Predictions of a model fitted to DFT for possibly hypothetical materials (not simulated directly)

When YAgS2 [P212121] is calculated with ML-r²SCAN (remark: without LO-TO splitting), the highest zone-center phonon frequency is 326 cm-1.

When Sc<sub>3</sub>ZrIr<sub>4</sub> [R-3m] is calculated with ML-r²SCAN (remark: without LO-TO splitting), the highest zone-center phonon frequency is 279 cm-1.